Surrogate-model predictions

## Pm-3m ErMg (100) on a P63/mmc Ti (10-10) substrate
ML-r2SCAN+rVV10 results
W_sep: 2.83 J m-2

## F-43m CdTe (110) on a Fm-3m Mg2Si (110) substrate
ML-r2SCAN+rVV10 results
W_sep: 1.3 J m-2

## I4/mcm Pt3Ge (101) on an Ibam SiSe2 (100) substrate
ML-r2SCAN+rVV10 results
remark: this method failed a lab check: work of separation
W_sep: 0.62 J m-2

## Pd (111)/Ta-terminated TaN (0001) (tungsten carbide structure)
ML-r2SCAN+rVV10 results
remark: this method has passed no lab check, and failed one on pairs that react
W_sep: 5.66 J m-2

## Fm-3m Au (100) on a P63/mmc SrIn2P2 (0001) substrate
ML-r2SCAN+rVV10 results
remark: this method failed a lab check: work of separation
W_sep: 2.35 J m-2

## Cmcm YGe3(010) on P4/nmm LaCuOS(101)
ML-r2SCAN+rVV10 results
remark: this method failed a lab check: work of separation
W_sep: 1.85 J m-2

## I4/mmm Gd2BiO2(101) on R-3m KHoS2(0001)
ML-r2SCAN+rVV10 results
remark: this method failed a lab check: work of separation
W_sep: 0.96 J m-2

## Pm-3m FeNi3 (100) on an I-42m Cu2CdSnS4 (001) substrate
ML-r2SCAN+rVV10 results
remark: this method failed a lab check: work of separation
W_sep: 2.66 J m-2

## Pm-3m Pd3Sn (100) on a Fm-3m LaTe (100) substrate
ML-r2SCAN+rVV10 results
W_sep: 2.61 J m-2

## Pm-3m BaMoO3 (110) on a C2/c YNbO4 (010) substrate
ML-r2SCAN+rVV10 results
remark: this method failed a lab check: work of separation
W_sep: 1.21 J m-2

## P6/mmm LaGa2 (10-11) on a P63/mmc Hf (0001) substrate
ML-r2SCAN+rVV10 results
W_sep: 2.83 J m-2

## Im-3m Ta (100) on a P4/mmm FePd (101) substrate
ML-r2SCAN+rVV10 results
W_sep: 3.97 J m-2

## Im-3m Nb (111) on an I-42m V3S (110) substrate
ML-r2SCAN+rVV10 results
W_sep: 3.83 J m-2

## P21/m ZrTe3 (001) on an I41/amd YSi2 (101) substrate
ML-r2SCAN+rVV10 results
W_sep: 0.99 J m-2

## Fd-3m YRh2(110) on Pmc21 AlGaN2(100) [wurtzite (11-20)]
ML-r2SCAN+rVV10 results
remark: this method failed a lab check: work of separation
W_sep: 2.41 J m-2

## Pbcn W2C (101) on a F-43m NiMnSb (111) substrate
ML-r2SCAN+rVV10 results
W_sep: 4.07 J m-2

## Ti (0001)/ZnTiO3 (10−14) (ilmenite type)
ML-r2SCAN+rVV10 results
remark: this method failed a lab check: a work of adhesion's change between two substrates
W_sep: 3.53 J m-2

## I4/mmm TiAl3(101) on Pm-3n V3Sb(100)
ML-r2SCAN+rVV10 results
W_sep: 3.75 J m-2

## Fm-3m Ir (110) on a Pm-3m HfIr3 (111) substrate
ML-r2SCAN+rVV10 results
W_sep: 5.18 J m-2

## Pm-3n V3Sb (110) on a P3121 GeO2 (10-11) substrate
ML-r2SCAN+rVV10 results
remark: this method failed a lab check: work of separation
W_sep: 3.63 J m-2

## P4/nmm SnO (001) on a Fm-3m PbS (100) substrate
ML-r2SCAN+rVV10 results
W_sep: 0.32 J m-2

## Fm-3m HoS(100) on I-42d CuInS2(110)
ML-r2SCAN+rVV10 results
remark: this method failed a lab check: work of separation
W_sep: 1.18 J m-2

## C2/m TaTe2(20-1) on Fm-3m PbSe(110)
ML-r2SCAN+rVV10 results
remark: this method failed a lab check: work of separation
W_sep: 0.44 J m-2

## P41212 SiO2 (101) on a P42/mbc SeO2 (100) substrate
ML-r2SCAN+rVV10 results
W_sep: 2.21 J m-2

## P-62m Pd2Si (10-10) on a Pnma BaCl2 (100) substrate
ML-r2SCAN+rVV10 results
remark: this method failed a lab check: work of separation
W_sep: 0.58 J m-2

## P3121 GaAsO4(01-12) on I-42m NiSi3P4(102)
ML-r2SCAN+rVV10 results
W_sep: 1 J m-2

## P-6m2 WC(10-10) on Pm-3m LaSn3(110)
ML-r2SCAN+rVV10 results
W_sep: 2.31 J m-2

## Im-3m W (110) on a Cmcm ScSi (111) substrate
ML-r2SCAN+rVV10 results
W_sep: 4.36 J m-2

## P63/mmc NiAs(10-10) on Im-3m Ta(110)
ML-r2SCAN+rVV10 results
W_sep: 3.45 J m-2

## Pm-3m YB6 (110) on a Cmcm Pd3Te2 (010) substrate
ML-r2SCAN+rVV10 results
W_sep: 2.46 J m-2

## Fm-3m Ag(100) on R-3m CuAlO2(01-12)
ML-r2SCAN+rVV10 results
remark: this method failed a lab check: work of separation
W_sep: 0.95 J m-2

## I4/mmm Gd2BiO2 (001) on a Cmcm HfGe2 (021) substrate
ML-r2SCAN+rVV10 results
W_sep: 2.25 J m-2